Properties predicted by machine learning (not simulated directly):

According to ML-DFT-HSE06, monoclinic BaAg<sub>2</sub>PbSe<sub>2</sub>S<sub>2</sub> [C2, #5] has an estimated band gap of 0.4 eV.
At the ML-DFT-HSE06 level, orthorhombic La<sub>15</sub>MoO<sub>16</sub>Se<sub>4</sub>S<sub>8</sub> [Pmm2, #25] shows an estimated band gap of 2.0 eV.
At the ML-DD-RSH-CAM with spin-orbit coupling level, triclinic cesium indium copper telluride (CsIn<sub>16</sub>Cu<sub>3</sub>Te<sub>26</sub>) [P-1, #2] shows an estimated band gap of 1.3 eV.
According to ML-DFT-HSE06, Ba3HfTa4O15 [P4/mbm] has an estimated band gap of 3.8 eV.
According to ML-DFT-HSE06, monoclinic zirconium tin chloride (ZrSnCl<sub>6</sub>) [C2, #5] has an estimated band gap of 3.5 eV.
At the ML-DFT-HSE06 level, triclinic AlZn<sub>8</sub>In<sub>7</sub>P<sub>8</sub>S<sub>8</sub> [P1, #1] shows an estimated band gap of 2.0 eV.
According to ML-GW (G0W0 from r2SCAN), triclinic MgZn<sub>2</sub>Te<sub>2</sub>Se<sub>4</sub> [P-1, #2] has an estimated band gap of 1.4 eV.
At the ML-DFT-HSE06 level, rhombohedral palladium selenide (Pd<sub>3</sub>Se<sub>2</sub>) [R32, #155] shows an estimated band gap of 0.0 eV.
At the ML-DFT-HSE06 level, monoclinic Sb<sub>2</sub>MgMnO<sub>6</sub> [C2/c, #15] shows an estimated band gap of 2.7 eV.
According to ML-DFT-HSE06, Sb2P3Te9 [P21/c] has an estimated band gap of 1.2 eV.
According to ML-DFT-HSE06, monoclinic Ti<sub>8</sub>Si<sub>3</sub>GeTe<sub>6</sub>Se<sub>18</sub> [C2/m, #12] has an estimated band gap of 0.3 eV.
According to ML-DFT-HSE06, Y25Br8N12O5 [Cm] has an estimated band gap of 0.0 eV.
At the ML-DFT-HSE06 level, Bi3Rh3Fe4 [I-43d] shows an estimated band gap of 0.0 eV.
At the ML-DFT-HSE06 level, monoclinic CsInSiO<sub>4</sub> [C2, #5] shows an estimated band gap of 4.6 eV.
At the ML-DFT-HSE06 level, La4CoGa3W4O24 [C2/c] shows an estimated band gap of 3.6 eV.
According to ML-DFT-HSE06, tetragonal barium palladium arsenide (BaPd<sub>2</sub>As) [I4<sub>1</sub>/amd, #141] has an estimated band gap of 0.0 eV.
According to ML-DFT-HSE06, cubic silver hafnium sulfide (Ag<sub>4</sub>Hf<sub>3</sub>S<sub>8</sub>) [P4<sub>3</sub>32, #212] has an estimated band gap of 2.0 eV.
At the ML-DFT-HSE06 level, rhombohedral LaY<sub>2</sub>Mg<sub>10</sub>Bi<sub>3</sub>Pt<sub>5</sub> [R-3, #148] shows an estimated band gap of 0.0 eV.
At the ML-DFT-HSE06 level, monoclinic cesium tin telluride (Cs<sub>2</sub>SnTe<sub>2</sub>) [P2/m, #10] shows an estimated band gap of 1.7 eV.
At the ML-DFT-HSE06 level, cubic BaCdSmSbO<sub>6</sub> [F-43m, #216] (remark: 4f levels left out) shows an estimated band gap of 4.0 eV.
According to ML-DFT-HSE06, triclinic Bi<sub>5</sub>GaGeSi<sub>5</sub>O<sub>21</sub> [P1, #1] has an estimated band gap of 4.7 eV.
According to ML-DFT-HSE06, orthorhombic La<sub>4</sub>V<sub>3</sub>AsO<sub>16</sub> [Cmcm, #63] has an estimated band gap of 4.6 eV.
According to ML-DFT-HSE06, Sr3MgTiO6 [R-3c] has an estimated band gap of 4.8 eV.
According to ML-DFT-HSE06, orthorhombic K-Mg-Pb-Sn compound K<sub>4</sub>Mg<sub>2</sub>PbSn [Amm2, #38] has an estimated band gap of 0.2 eV.